Surrogate-model predictions

1. diamond cubic Si in Fd-3m, one Al atom in place of a host Si atom and Ca occupying one Si site side by side: surrogate HSE06 energy released by the reaction Al_Si(-1) + Ca_Si(+1) → Al_Si–Ca_Si(0) 1.19 eV
2. theta-Al2O3 in C2/m, La on Al's site next to a vacancy of O: ML-estimated HSE06 (remark: shallow levels aren't counted) position of the +2/0 level above the VBM 3.72 eV
3. 4H-SiC, nearest-neighbor pair of O substituting for C and substitutional Al on the C sublattice: surrogate HSE06 charge-conserving binding energy for Al_C(-1) + O_C(+2) → Al_C–O_C(+1) 1.58 eV
4. wurtzite AlN in P63mc, La on Al's site next to Li on Al's site: ML-HSE06 (remark: shallow levels aren't counted) location of ε(-1/-2) above the valence band edge 2.09 eV
5. crystalline InGaZnO4, with Ga and Zn ordered in rows, interstitial As, q = +5: surrogate HSE06 migration barrier 1.96 eV
6. zinc-blende GaAs, Cl_As-Sn_Ga complex: surrogate HSE06 reaction energy gain for Cl_As(+1) + Sn_Ga(+1) → Cl_As–Sn_Ga(+2) -0.12 eV
7. quartz (SiO2) in P3221, substitutional N on the O sublattice next to a V_Si vacancy: ML-predicted HSE06 pair binding energy at total charge -3 1.03 eV
8. wurtzite ZnO in P63mc, single Ag atom replacing Zn as a nearest neighbour of Cr at an interstitial site: ML-estimated HSE06 binding energy (positive if they attract) (between neutral defects) 2.34 eV
9. BN in P63/mmc, +2 state of Cr in interstitial configuration, hexagonal: ML-estimated HSE06 rate-limiting migration barrier 0.45 eV
10. monoclinic ZrO2, Fe in place of one Zr atom paired with an extra, interstitial H atom: ML-HSE06 pair binding energy at total charge +1 0.33 eV
11. HfO2, Ru interstitial in charge state 0, monoclinic: surrogate r2SCAN migration barrier 2.64 eV
12. rock-salt MgO, Fe_Mg-S_O complex: ML-HSE06 (remark: shallow levels aren't counted) +2/+1 level relative to the VBM 0.69 eV
13. ZrSiO4, interstitially diffusing Zn in the 0 charge state, zircon-type: ML-predicted HSE06 migration barrier 0.4 eV
14. GaN in P63mc, vacancy-mediated Ta_Ga (V_Ga partner) with charge -1, wurtzite: surrogate r2SCAN migration barrier 2.59 eV
15. quartz-type GeO2, Se_O-Co_i complex: estimated HSE06 (remark: shallow levels aren't counted) transition level above valence band (+2/+1) 2.28 eV
16. germanium, As on Ge's site next to interstitial Ni: ML-predicted HSE06 binding energy with pair and constituents neutral -0.01 eV
17. β-Ga2O3, substitutional molybdenum on the gallium sublattice paired with yttrium in place of one gallium atom: ML-estimated HSE06 binding energy associated with Mo_Ga(0) + Y_Ga(0) → Mo_Ga–Y_Ga(0) 0.07 eV
18. hexagonal lanthanum oxide, interstitial H neighboring interstitial vanadium: ML-estimated HSE E$_{b}$ for H$_{\mathrm{i}}$ (q = +1) + vanadium$_{\mathrm{i}}$ (q = +2) ⇌ (H$_{\mathrm{i}}$–vanadium$_{\mathrm{i}}$) (q = +3) (energy cost of separating the pair) -0.07 eV
19. indium phosphide, migration of the vanadium interstitial, charge state +4: surrogate r2SCAN migration barrier 1.94 eV
20. rutile TiO2, first-neighbour pair formed by the O vacancy and one In atom in place of a host Ti atom: ML-predicted HSE06 energy gain upon In_Ti(0) + v_O(+2) → In_Ti–v_O(+2) 0.19 eV
21. rhombohedral LaAlO3, nearest-neighbor pair of a La vacancy and Na on the Al site: ML-estimated HSE06 (remark: shallow levels aren't counted) transition level above valence band (+1/0) 0.48 eV
22. fluorite CaF2, O substituting for F in the first coordination shell of a single P atom replacing F: surrogate HSE06 pair binding energy at total charge +3 3.65 eV
23. bixbyite Sc2O3, extra, interstitial H atom beside a Nb_Sc substitution: ML-HSE06 binding energy of the complex formed via Nb_Sc(+1) + H_i(-1) → Nb_Sc–H_i(0) 0.85 eV
24. cubic diamond (C), interstitial Fe next to interstitial H: estimated HSE06 binding energy (positive if they attract) (Fe_i(+1) + H_i(+1) → Fe_i–H_i(+2)) 0.43 eV
25. 2H-MoS2 in P63/mmc, S_Mo substitution next to yttrium replacing a molybdenum atom: surrogate HSE06 (remark: shallow levels aren't counted) 0/-1 level, VBM-referenced 0.15 eV
26. bixbyite In2O3, interstitial Na beside interstitial Fe: ML-estimated HSE06 complex binding energy with E_F at the host's own trapped hole's level -0.95 eV
27. cubic BAs, As on the B sublattice in the first coordination shell of the Li_B substitutional defect: estimated HSE06 binding energy (attraction positive) for As_B(+1) + Li_B(-2) → As_B–Li_B(-1) 0.97 eV
28. tungstenite (WS2) in P63/mmc, Cl on S's site next to Ga on W's site: estimated HSE06 stabilization energy of the pair in Cl_S(+1) + Ga_W(-1) → Cl_S–Ga_W(0) 1.09 eV
29. SiGe, interstitial Br atoms in the +3 charge state, ordered zinc-blende: estimated r2SCAN kinetic barrier to long-range diffusion 1.91 eV
30. Ti in P63/mmc, Se migration by the vacancy mechanism, hcp, on Ti's site, paired with a vacancy of Ti: ML-predicted r2SCAN migration energy 0.96 eV
31. rhombohedral YOF, interstitially diffusing Si, q = +4: ML-predicted r2SCAN diffusion barrier 2.15 eV
32. In0.5Ga0.5As, with In and Ga in alternate (001) planes (the real alloy is mostly random), Ta in place of one In atom paired with a missing In atom: ML-HSE06 binding energy, neutral complex from neutral partners 1.61 eV